ML-r2SCAN with HSE06's shift gives amorphous La76Hf24 oxide (remark: a learned potential made the glass; this method failed a lab check) a predicted Tauc gap of 5.1 eV.

ML-r2SCAN with HSE06's shift predicts that a-Al<sub>18</sub>Y<sub>12</sub>Si<sub>8.8</sub>B<sub>1.2</sub>O<sub>51</sub>N<sub>9</sub> (remark: a learned potential made the glass; this method failed a lab check) has a predicted Tauc gap of 5.1 eV.

ML-r2SCAN with HSE06's shift predicts that a-Sn<sub>18.8</sub>Ga<sub>8.5</sub>Si<sub>4.2</sub>Al<sub>3.9</sub>O<sub>64.6</sub> (remark: a learned potential made the glass; this method failed a lab check) has a predicted Tauc gap of 2.9 eV.

ML-r2SCAN with HSE06's shift gives amorphous antimony-tellurium-selenium (47 at.% Sb, 33 at.% Te and 20 at.% Se) (remark: a learned potential made the glass; this method failed a lab check) a predicted Tauc gap of 0.7 eV.

ML-r2SCAN with HSE06's shift predicts that a-Ta<sub>22.7</sub>W<sub>4.3</sub>Sr<sub>1.7</sub>O<sub>71.3</sub> (remark: a learned potential made the glass; this method failed a lab check) has a predicted Tauc gap of 4.3 eV.

ML-r2SCAN with HSE06's shift predicts that a-B<sub>30.6</sub>Mg<sub>8.7</sub>Te<sub>2.1</sub>O<sub>58.7</sub> (remark: a learned potential made the glass; this method failed a lab check) has a predicted Tauc gap of 5.6 eV.

ML-r2SCAN with HSE06's shift predicts that a-Si<sub>20.6</sub>Zn<sub>19</sub>O<sub>60.3</sub> (remark: a learned potential made the glass; this method failed a lab check) has a predicted Tauc gap of 4.2 eV.

ML-r2SCAN with HSE06's shift gives amorphous arsenic-selenium-sulfur (3 at.% As, 85 at.% Se and 12 at.% S) (remark: a learned potential made the glass; this method failed a lab check) a predicted Tauc gap of 1.5 eV.

ML-r2SCAN with HSE06's shift gives amorphous Te69Nb31 oxide (remark: a learned potential made the glass; this method failed a lab check) a predicted Tauc gap of 3.6 eV.

ML-r2SCAN with HSE06's shift gives amorphous antimony-tellurium-selenium-sulfur (39 at.% Sb, 14 at.% Te, 39 at.% Se and 8 at.% S) (remark: a learned potential made the glass; this method failed a lab check) a predicted Tauc gap of 1.2 eV.

ML-r2SCAN with HSE06's shift gives amorphous Al49Ti39P12 oxide (remark: a learned potential made the glass; this method failed a lab check) a predicted Tauc gap of 4.3 eV.

ML-r2SCAN with HSE06's shift gives a-B<sub>18.1</sub>W<sub>13.7</sub>O<sub>68.2</sub> (remark: a learned potential made the glass; this method failed a lab check) a predicted Tauc gap of 4.3 eV.

ML-r2SCAN with HSE06's shift predicts that a-Hf<sub>21.2</sub>Ti<sub>10.6</sub>Sr<sub>2.4</sub>O<sub>65.9</sub> (remark: a learned potential made the glass; this method failed a lab check) has a predicted Tauc gap of 4.3 eV.

ML-r2SCAN with HSE06's shift gives amorphous S62P21B17 oxide (remark: a learned potential made the glass; this method failed a lab check) a predicted Tauc gap of 6.7 eV.

ML-r2SCAN with HSE06's shift gives amorphous tin-silicon-antimony-tellurium (11 at.% Sn, 16 at.% Si, 27 at.% Sb and 46 at.% Te) (remark: a learned potential made the glass; this method failed a lab check) a predicted Tauc gap of 0.6 eV.

ML-r2SCAN with HSE06's shift predicts that a-Al<sub>24.8</sub>La<sub>11.2</sub>Lu<sub>4</sub>O<sub>60</sub> (remark: a learned potential made the glass; this method failed a lab check) has a predicted Tauc gap of 5.9 eV.

ML-r2SCAN with HSE06's shift gives amorphous Zn77Co23 oxynitride with 39% N (remark: a learned potential made the glass; this method failed a lab check) a predicted Tauc gap of 2.2 eV.

ML-r2SCAN with HSE06's shift predicts that amorphous Ag63Si16Mo14W7 oxide (remark: a learned potential made the glass; this method failed a lab check) has a predicted Tauc gap of 3.1 eV.

ML-r2SCAN with HSE06's shift predicts that amorphous silicon-tellurium-sulfur (26 at.% Si, 27 at.% Te and 47 at.% S) (remark: a learned potential made the glass; this method failed a lab check) has a predicted Tauc gap of 1.5 eV.

ML-r2SCAN with HSE06's shift predicts that amorphous Si60K27B7Mg6 oxide (remark: a learned potential made the glass; this method failed a lab check) has a predicted Tauc gap of 6.3 eV.

ML-r2SCAN with HSE06's shift gives amorphous La55Se36S9 (remark: a learned potential made the glass; this method failed a lab check) a predicted Tauc gap of 2.6 eV.

ML-r2SCAN with HSE06's shift predicts that a-Ta<sub>25.8</sub>Ti<sub>3.2</sub>O<sub>71</sub> (remark: a learned potential made the glass; this method failed a lab check) has a predicted Tauc gap of 4.5 eV.

ML-r2SCAN with HSE06's shift predicts that a-La<sub>32.2</sub>Ti<sub>3.9</sub>Y<sub>3.1</sub>O<sub>60.8</sub> (remark: a learned potential made the glass; this method failed a lab check) has a predicted Tauc gap of 4.7 eV.

ML-r2SCAN with HSE06's shift predicts that a-Nb<sub>27.1</sub>Al<sub>2</sub>O<sub>70.8</sub> (remark: a learned potential made the glass; this method failed a lab check) has a predicted Tauc gap of 4.2 eV.